Surrogate-model predictions

ML-r2SCAN+rVV10 predicts that cubic SrTe(100) with a cubic LiI(100) overlayer has a work of separation W_sep of 0.27 J m⁻². ML-r2SCAN+rVV10 gives tetragonal AgLaOS(001) with a cubic HoTl(100) overlayer (remark: this method failed a lab check: work of separation) a work of separation W_sep of 2.7 J m⁻². ML-r2SCAN+rVV10 gives monoclinic BiVO₄(010) with an orthorhombic CuSe₂(010) overlayer (remark: this method failed a lab check: work of separation) a work of separation W_sep of 0.44 J m⁻². ML-r2SCAN+rVV10 predicts that cubic Na₂Te(110) with an orthorhombic Y₄C₅(010) overlayer (remark: this method failed a lab check: work of separation) has a work of separation W_sep of 0.81 J m⁻². ML-r2SCAN+rVV10 predicts that rhombohedral RbLuS₂(0001) with a tetragonal YB₄(110) overlayer (remark: this method failed a lab check: work of separation) has a work of separation W_sep of 0.68 J m⁻². ML-r2SCAN+rVV10 gives cubic RhSi(110) with a cubic LaPt₂(110) overlayer a work of separation W_sep of 3.15 J m⁻². ML-r2SCAN+rVV10 gives an Al₃Sc(111)/VC(110) (rock salt structure) stack (remark: this method has passed no lab check, and failed one on pairs that react) a work of separation W_sep of 3.84 J m⁻². ML-r2SCAN+rVV10 predicts that cubic ThRh₃(111) with an orthorhombic V₂C(010) overlayer has a work of separation W_sep of 4.33 J m⁻². ML-r2SCAN+rVV10 gives an Al(001)/C(001) (diamond structure) stack (remark: this method failed its lab check) a work of separation W_sep of 2.72 J m⁻². ML-r2SCAN+rVV10 gives Fm-3m TiN(100) on Pm-3n Nb3Te(110) a work of separation W_sep of 2.93 J m⁻². ML-r2SCAN+rVV10 gives cubic Co(100) with a tetragonal Mo₅Ge₃(101) overlayer a work of separation W_sep of 4.11 J m⁻². ML-r2SCAN+rVV10 predicts that cubic TbTe(100) with an orthorhombic Nb₂C(100) overlayer has a work of separation W_sep of 1.91 J m⁻². ML-r2SCAN+rVV10 predicts that cubic ScB₁₂(110) with a cubic Nb₃Au(110) overlayer has a work of separation W_sep of 5.75 J m⁻². ML-r2SCAN+rVV10 predicts that cubic TmAu(111) with a hexagonal La(0001) overlayer has a work of separation W_sep of 2.24 J m⁻². ML-r2SCAN+rVV10 gives cubic Rb₂SnCl₆(111) with a tetragonal Ti₅Se₄(100) overlayer (remark: this method failed a lab check: work of separation) a work of separation W_sep of 0.48 J m⁻². ML-r2SCAN+rVV10 predicts that cubic NdZn(111) with a cubic Cu(100) overlayer has a work of separation W_sep of 2.68 J m⁻².